Predictions of a model fitted to DFT for materials that may not exist.

With ML-GW (G0W0@r2SCAN), we obtain for RbLiZn2Br6 (space group P1) a predicted energy gap of 6.3 eV. Calculations on Ca₂K₂Si₂O₇ (space group P-31m, No. 162) with ML-HSE yield a predicted energy gap of 6.4 eV. With ML-HSE, we obtain for BaRb₂Cl₄ (space group P-42₁c, No. 114) a predicted energy gap of 6.3 eV. With ML-HSE, we obtain for Y₂O₄ (space group P-3m1, No. 164) a predicted energy gap of 4.8 eV. With ML-HSE, we obtain for Cu₄Bi₂O₅ (space group C2, No. 5) a predicted energy gap of 1.9 eV. Calculations on GaNdO₃ (space group C2, No. 5) with ML-HSE (remark: 4f levels left out) yield a predicted energy gap of 5.0 eV. With ML-HSE, we obtain for Zr24Al7MoF48 (space group Cm) a predicted energy gap of 0.9 eV. With ML-HSE, we obtain for AgCsSe (space group P4/nmm, No. 129) a predicted energy gap of 1.6 eV.